Estimates, from a fitted model

ML-estimated resistivity ρ [microhm-centimetres]:
tetragonal CsNi2Te2 (I4/mmm) is 180
NaRu2O6 is 240
LaRuGe is 100
EuTe5 is 120
MgTi2N is 37
SrFe2Ge2 is 200
ScFe2Ge2 is 220
WCuSi2 is 37
TiSiPd is 210
Rh4Ni is 9
RbEu(NiAs)4 is 70
V2CoC is 42
V2CS is 64
Sr4HgPb is 130
PrPd2As2 is 44
B6Ir12Tm is 80
cubic CuS0.99Te1.01 (Pa-3) is 71
Ta7Ga8Ni3 (P6/mmm) is 62
Nb2CO is 45
Eu5MnPb3 is 260
CsTa2VTe8 is 210
Mo0.27W0.73 is 6.2
Co0.3Ru0.7 is 18
tetragonal LaRhSi (I4_1md) is 120
AlCrSb3 is 90
AsBeRh2 is 62
Mn4Ge7 is 130
Cr1.65Fe0.35As is 350
Tl4C3 is 120
AlTl2B is 43
Ta3Fe is 60
Sm(CoAs)2 is 75